Surrogate-model predictions

* CuZn (110) on top of β-YF3-type YF3 (111): ML-r2SCAN+rVV10 (remark: this method failed a lab check: a work of adhesion's change between two substrates) work of separation 0.46 J/m²